All values below are estimates from a machine-learned model of what the named method would give, not calculations or measurements. Some random noise has been added.

The estimated r2SCAN+rVV10 functional places the relaxed separation energy per unit area for the TiAl(101)-on-ZrO2(210) (polar orthorhombic hafnia structure) interface carrying 4.3e14 atoms/cm² of O (remark: this method failed a lab check: a work of adhesion's change between two substrates) at 1.62 J/m².
For reference, the estimated r2SCAN+rVV10 separation energy per unit area (after relaxation, impurity kept on the side that minimizes the energy) for the Ru(0001)-on-litharge-type PbO(001) interface carrying 1.1e15 C atoms per square centimetre (remark: this method failed a lab check: a work of adhesion's change between two substrates) is 0.35 J/m².
Within estimated r2SCAN, the impurity-modified work of separation for the Y(0001)/tetragonal zirconia-type ZrO2(001) interface after the addition of 0.33 ML of C (remark: not checked against measurements) comes to 1.85 J/m2.
Estimated r2SCAN | In(101) deposited over F at 1/3 monolayer coverage on rhombohedral MoB2-type MoB2(10-14) (remark: not checked against measurements) | relaxed film-substrate work of separation | 1.1 J/m²
Next is the Au(001)-on-rutile-type ZnF2(110) interface carrying 1.1e15 atoms/cm² of B (remark: not checked against measurements), where estimated r2SCAN puts the work of separation after relaxation at 0.3 J/m².
This section concerns the Ta(110)/AlN(11-20) (wurtzite structure) boundary decorated with a sheet density of 8.7e14 F atoms per cm² (remark: not checked against measurements), whose relaxed work of separation in estimated r2SCAN is 0.9 J/m².
The estimated r2SCAN+rVV10 result for the work of adhesion (energy per area to part the interface into relaxed surfaces, leaving the impurity where the energy is lower) of B-type pentoxide-type Ta2O5(111) coated with Ir(111), with 6.0 atoms of F per square nanometre at the boundary (remark: this method failed a lab check: a work of adhesion's change between two substrates) is 1.5 J/m2.
We report the estimated r2SCAN+rVV10 relaxed work of separation for an overlayer of Fe(110) on delafossite-type PdCoO2(01-12) with C at a dose of 1.3e15 cm^-2 at the buried interface (remark: this method has passed no lab check, and failed one on pairs that react) as 1.8 J/m².
The relaxed work of separation obtained with estimated r2SCAN for Mg(0001) on ζ-Fe2N-type Mo2C(111) with C at an areal density of 6.1 nm^-2 between them (remark: not checked against measurements) is about 2.9 J/m2.
The estimated r2SCAN data give the interfacial work of separation for Cu3Au(111) on TiO2(110) (rutile structure) with Cl at 0.12 monolayer coverage between them (remark: not checked against measurements) as about 0.3 J/m2.
Estimated relaxed separation energy per unit area for Rh(111) in contact with rhombohedral perovskite-type LaAlO3(10-10) across an interface containing an amount of S equivalent to 0.79 ML (remark: not checked against measurements) (estimated r2SCAN): about 0.4 J/m².
Next is Ir(111) deposited over N at a coverage of 0.62 ML on B-type pentoxide-type Ta2O5(111) (remark: not checked against measurements), where estimated r2SCAN puts the relaxed work of adhesion at about 0.5 J/m².
At the estimated r2SCAN+rVV10 level, the relaxed work of adhesion for Ag(111) in contact with B-ended TiB2(0001) (aluminium diboride structure) across an interface containing 10.8 atoms of P per square nanometre (remark: this method has passed no lab check, and failed one on pairs that react) is 1.6 J/m2.
System: the Al(001)/Mo2C(110) (ζ-Fe2N structure) interface with 4.2e14 atoms/cm² of O (remark: not checked against measurements); functional: estimated r2SCAN; separation energy per unit area (after relaxation, impurity kept on the side that minimizes the energy): 3.0 J/m2.
When the Mo(110)-on-orthorhombic perovskite-type LaScO3(010) interface carrying 9.2e14 atoms/cm² of N (remark: this method failed a lab check: a work of adhesion's change between two substrates) is treated with estimated r2SCAN+rVV10, the relaxed work of separation (cost per unit area of detaching the film, with the impurity on the more favourable face) is about 1.1 J/m².
System: a layer of Au(001) on a substrate of PtCoO2(01-12) (delafossite structure) with F at a coverage of 0.90 ML sandwiched between them (remark: this method has passed no lab check, and failed one on pairs that react); functional: estimated r2SCAN+rVV10; relaxed work of separation (impurity left on the energetically preferred surface): 1.88 J/m2.
When Cd(0001) on M′-fergusonite-type YTaO4(-111) with an amount of N equivalent to 1/4 ML where the two meet (remark: this method failed a lab check: a work of adhesion's change between two substrates) is treated with estimated r2SCAN+rVV10, the relaxed work of separation is 0.9 J/m².
